Surrogate-model predictions

orthorhombic HfO2 [No. 29], Li_i-P_O pair
functional: ML-DFT-HSE06
E_bind (P_O^••••• + Li_i^• → (P_O-Li_i)^••••••, energy released on pairing): -0.4 eV

tetragonal HfSiO4 [No. 141], S_O-La_Hf pair
functional: ML-estimated DFT-HSE06
E_bind (La_Hf′ + S_O^•• → (La_Hf-S_O)^•, energy released on pairing): 1.15 eV

theta-Al2O3 [No. 12], Mg_Al-La_Al pair
functional: ML-predicted DFT-HSE06
E_bind (La_Al^•• + Mg_Al^× → (La_Al-Mg_Al)^••, energy released on pairing): 0.57 eV

α-quartz SiO2 [No. 154], Na_i-Nb_Si pair
functional: estimated DFT-HSE06
E_bind (p-type limit, E_F = E_v, energy released on pairing): -0.86 eV

monoclinic ZrHfO4 [No. 7], Ta_Hf-Sc_Zr pair, ordered alloy structure
functional: estimated DFT-HSE06
E_bind (Sc_Zr′ + Ta_Hf′′′′ → (Sc_Zr-Ta_Hf)′′′′′, energy released on pairing): -0.39 eV

cubic ZnTe [No. 216], N_i-Y_Zn pair
functional: surrogate DFT-HSE06
E_bind (n-type limit, E_F = E_c, energy released on pairing): 0.54 eV

α-GaN, F_i-Br_N pair
functional: surrogate DFT-HSE06
E_bind (neutral pair from neutral constituents, energy released on pairing): 3.32 eV

4H-SiC [No. 186], Se_Si-N_C pair
functional: ML-DFT-HSE06
E_bind (neutral pair from neutral constituents, energy released on pairing): 1.51 eV

h-BN [P63/mmc], Sn on B's site next to interstitial Na
functional: estimated DFT-HSE06
E_bind (Sn_B′ + Na_i^• → (Sn_B-Na_i)^×, energy released on pairing): 2.09 eV

anatase TiO2 [I41/amd], C on O's site next to Y on Ti's site
functional: ML-estimated DFT-HSE06
E_bind (C_O^• + Y_Ti′ → (C_O-Y_Ti)^×, energy released on pairing): 0.14 eV

rutile SnO2 [No. 136], Cl_O-Cd_Sn pair
functional: ML-predicted DFT-HSE06
E_bind (Cd_Sn^• + Cl_O^•• → (Cd_Sn-Cl_O)^•••, energy released on pairing): 1.46 eV

bixbyite In2O3 [Ia-3], Br on O's site next to a vacancy of O
functional: ML-estimated DFT-HSE06
E_bind (n-type limit, E_F = E_c, energy released on pairing): 0.2 eV

monoclinic ZrO2 [P21/c], F on O's site next to Te on O's site
functional: estimated DFT-HSE06
E_bind (neutral pair from neutral constituents, energy released on pairing): 0.58 eV

β-Si3N4, N_i-Br_N pair
functional: estimated DFT-HSE06
E_bind (Br_N^× + N_i′′′ → (Br_N-N_i)′′′, energy released on pairing): 1.52 eV

diamond cubic Si [No. 227], K_Si-Ag_Si pair
functional: ML-predicted DFT-HSE06
E_bind (Ag_Si^× + K_Si′ → (Ag_Si-K_Si)′, energy released on pairing): 2.37 eV

monoclinic ZnGaInO4 [No. 10], Sn_Ga-Ba_Zn pair, ordered alloy structure
functional: ML-predicted DFT-HSE06
E_bind (neutral pair from neutral constituents, energy released on pairing): 0.02 eV

zinc-blende GaAs [F-43m], C on As's site next to Cl on As's site
functional: ML-DFT-HSE06
E_bind (neutral pair from neutral constituents, energy released on pairing): 1.43 eV

zinc-blende SiGe [F-43m], La on Si's site next to Li on Si's site, an ordered alloy
functional: ML-DFT-HSE06
E_bind (La_Si^× + Li_Si^× → (La_Si-Li_Si)^×, energy released on pairing): 0.88 eV

cubic BAs [No. 216], Na_i-V_As pair
functional: ML-estimated DFT-HSE06
E_bind (V_As^• + Na_i^• → (V_As-Na_i)^••, energy released on pairing): 0.5 eV

2H-WSe2, K_i-V_Se pair
functional: ML-estimated DFT-HSE06
E_bind (neutral pair from neutral constituents, energy released on pairing): 1.15 eV

beta-Ga2O3, V_O-Mo_Ga pair
functional: estimated DFT-HSE06
E_bind (Mo_Ga^••• + V_O^•• → (Mo_Ga-V_O)^•••••, energy released on pairing): -1.85 eV

antiferrodistortive TiSrO3, Fe_i-K_Sr pair
functional: estimated DFT-HSE06
E_bind (K_Sr′ + Fe_i^× → (K_Sr-Fe_i)′, energy released on pairing): -0.02 eV

C [Fd-3m], Be on C's site next to interstitial vanadium (V, which isn't a vacancy)
functional: surrogate DFT-HSE06
E_bind (Be_C′ + vanadium_i^• → (Be_C-vanadium_i)^×, energy released on pairing): 4.81 eV

wurtzite AlN [P63mc], Te on N's site next to Ti on Al's site
functional: estimated DFT-HSE06
E_bind (E_F = E_v + E_g/2, energy released on pairing): -0.09 eV